Estimates, from a fitted model

Columns: ML-estimated band gap E_g [eV]; ML-estimated bulk modulus [GPa]; ML-estimated melting temperature [K]; ML-estimated formation energy [eV/atom]; ML-estimated thermal conductivity [W/(cm K)]
KGeAuSe0.3S2.7 2.35 20.2 864 -0.66 0.0061
Zn0.94Mn0.06Ga2Se4 (No. 121) 2.34 47.9 1358 -0.78 0.0357
Ti(CdO2)2 3.38 144 1612 -2.19 0.0261
Ba1.6582C0.1058H2.529I 2.90 24.2 1066 -1.06 0.0142
BSe 2.78 41.0 1281 -0.39 0.80
Bi2GdSe4Br 0.93 40.2 1196 -0.97 0.0057
Ga7AlP8 (No. 216) 2.30 87 1638 -0.55 0.279
TbTi2O5 0.67 156 2078 -3.49 0.0220
BaAgBiSe3 0.98 38.8 1139 -0.96 0.00397
CrFe(SbO3)2 (R3c) 1.77 84 1311 -1.70 0.0265
NaGdHg2Te4 1.06 31.4 1005 -0.80 0.0052
Y3GaTe6 0.92 43.8 1382 -1.32 0.0099
NaBa(PS3)2 3.47 26.2 1022 -1.08 0.0096
GaCo4S8 0.74 106 1385 -0.59 0.050
Mg0.85Sn0.15Cu2O3 1.22 117 1526 -1.47 0.0443
Sn0.88Cu0.12O2 3.28 192 1745 -1.82 0.154
GaF2.88Br0.12 (No. 167) 6.89 31.9 1136 -2.93 0.052
Ba3InSb3 0.57 30.1 1351 -1.02 0.0077
KGaMo2O6 1.53 134 1527 -2.09 0.054
S0.74Se0.26 2.28 10.5 390 0.00 0.0196
Eu2ZnGe1.9Sn0.1S6O 2.33 49.3 1316 -1.47 0.0134
Mg2GaAgS4 3.23 63 1380 -1.16 0.0158
TeH3CGa3 2.32 27.7 665 -0.14 0.0367
Co0.95Ba0.05BiO3 1.62 90 1336 -1.31 0.0292
PbS0.98Se0.02 0.42 53 1359 -0.50 0.0190
Cd0.1Zn0.9Cr2Se4 1.30 78 1510 -0.77 0.0291
Sr2MgC2O7 6.63 77 1426 -2.64 0.0170
CsSmSe2 2.89 37.3 1696 -1.99 0.0153
CsTe0.14Ge0.86Br3 2.17 13.4 727 -1.30 0.00396
Ca6ZrZn6S14 2.84 59 1498 -1.69 0.0124
BaPrAgSe3 2.08 46.2 1487 -1.75 0.0093
DyLaS3 2.22 78 1945 -2.40 0.0146